a-Si0.58Lu0.3Zr0.12O1.439N0.274 by ML-r²SCAN+rVV10 (remark: a learned potential made the glass) => formation energy -2.9 eV/atom
Cd3In2Se6 (space group I-4), (100) surface by ML-r²SCAN+rVV10 => surface energy 0.6 J/m²
a-Ge11Sb31Te20S38 by ML-r²SCAN+rVV10 (remark: a learned potential made the glass) => Young's modulus 20 GPa
CsLa2CuSe4 (space group Cmcm, No. 63), Cu_Se, at the allowed chemical potentials that minimize its formation energy by ML-r²SCAN with HSE06 band edges (remark: further charges may be stable) => formation energy with Fermi level in mid gap 2.1 eV